| crystal | space group | system | theory | remark | result |
|---|---|---|---|---|---|
| B2 HoHg(111)/rhombohedral Y<sub>6</sub>WO<sub>12</sub>(10-11) contact | - | - | ML-r2SCAN+rVV10 with HSE06 band edges | this method failed a lab check; 4f levels left out | Schottky barrier height for electrons 0.24 eV |
| O<sub>6</sub>RhSr<sub>2</sub>Ta | C2/c | - | ML-r2SCAN meta-GGA | - | effective hole mass 2.87 m₀ |
| PbY4O7 | P-6 | - | ML-r2SCAN meta-GGA | - | average lattice thermal conductivity κ<sub>L</sub> at room temperature without isotope scattering (Boltzmann transport equation, r2SCAN) 2.38 W m⁻¹ K⁻¹ |
| O<sub>3</sub>Sb<sub>2</sub> | P2<sub>1</sub>/c | vacancy-mediated oxygen self-diffusion, ion charge: -2, path: the easiest | ML-HSE06 on a learned potential's paths | - | migration energy ΔE<sub>m</sub> 0.67 eV |
| Re(0001) contact to 1L-PdSe<sub>2</sub> | - | - | ML-r2SCAN+rVV10 with HSE06 band edges | this method failed a lab check | Schottky barrier height for electrons 1.14 eV |
| NaCl-type PaN(100)/cubic SiGe(110) contact | - | - | ML-r2SCAN+rVV10 with HSE06 band edges | this method failed a lab check | Schottky barrier height for electrons 1.00 eV |
| AsO<sub>4</sub>Ti | Cm | Se<sub>As</sub> defect, at the defect's most favorable μ limit | ML-r2SCAN with HSE06 band edges | further charges may be stable | formation energy for E<sub>F</sub> in the middle of the band gap 0.61 eV |
| H<sub>2</sub>HfO | R3m | - | ML-r2SCAN meta-GGA | - | CBM effective mass 0.65 m₀ |
| Al<sub>3</sub>AuOs | I4mm | - | ML-r2SCAN meta-GGA | - | bulk elastic modulus 164 GPa |
| amorphous Fe88Si12 oxide | - | - | ML-r2SCAN+rVV10 | a learned potential made the glass | formation energy per atom -2.18 eV per atom |
| S<sub>2</sub>SbSc | I-42d | S<sub>Sc</sub> defect | ML-r2SCAN with HSE06 band edges | further charges may be stable | trap level E<sub>t</sub> − E<sub>v</sub> (-/0) 0.44 eV |
| non-crystalline W<sub>58</sub>Hf<sub>23</sub>N<sub>11</sub>Co<sub>8</sub> | - | - | ML-r2SCAN meta-GGA | a learned potential made the glass; the modulus is about 15% above a fully relaxed glass's | Young's modulus 183 GPa |
| Ba2MgBiSb | Cmc21 | Dy on Ba's site | ML-HSE06 hybrid DFT | further charges may be stable; 4f levels left out | trap level E<sub>t</sub> − E<sub>v</sub> (0/+) 1.16 eV |
| CrMgO<sub>8</sub>P<sub>2</sub>Sr | P-1 | - | ML-r2SCAN+U | - | CBM effective mass 15.7 m₀ |
| AgAsSe3 | C2/m | neutral As vacancy, As-rich | ML-r2SCAN meta-GGA | - | E<sub>form</sub> 1.21 eV |
| In6O5N | C2/m | - | ML-r2SCAN meta-GGA | - | modulus of elasticity in shear 42.0 GPa |